# Approximate values from a learned model (not first-principles results)

| crystal | symmetry | system | functional | remark | result |
|---|---|---|---|---|---|
| Rh in Pt at 650 K | - | - | ML-DFT-r2SCAN | - | Gibbs energy of GB segregation 0.07 eV |
| MgCrO3·6H2O | R3 | - | ML-r²SCAN+rVV10 | - | ΔE_f -1.35 eV/atom |
| MgAu(110) deposited on Ca3Ti2O7(100) | - | - | ML-r²SCAN+rVV10 with HSE06 band edges | this method failed a lab check | electron injection barrier 0.36 eV |
| Zr6CCl14 | Cmce | absolute temperature 300 K | ML-r²SCAN+rVV10 | - | k_L (no isotope scattering) 1.30 W/m-K |
| Al14Co9W9 | P-1 | - | ML-DFT-r2SCAN | - | K_0 202 GPa |
| In5Ta2Pt12 | C2/m | (11-2) surface | ML-DFT-r2SCAN | - | γ_surf 1.39 J m-2 |
| Ba impurity in Cu at T = 700 K | - | - | ML-DFT-r2SCAN | - | Gibbs energy of GB segregation -2.29 eV |
| GdNi3O6 | C2/m | - | ML-r²SCAN+U | - | effective mass (holes) 2.70 mₑ |
| Na2Dy2B2TeO10 | P21/c | Na vacancy migration, ion charge: 1, path: the easiest | ML-r²SCAN on a learned potential's paths | - | diffusion energy barrier 0.73 eV |
| Hg0.625Zn0.375Se/In0.4375Ga0.5625As0.75Sb0.25 on a (001) GaSb substrate | - | - | ML-HSE06 + spin-orbit coupling | this method failed a lab check | E_c(second layer) - E_c(first layer) 0.36 eV |
| In0.375Ga0.625As0.8125Sb0.1875/AlP on InP(001) | - | - | ML-HSE06 + spin-orbit coupling | this method failed a lab check | E_c(second layer) - E_c(first layer) 0.16 eV |
| La5ZnTe4 | I4/m | - | ML-r²SCAN+rVV10 | - | unscreened plasma frequency 2.06 eV |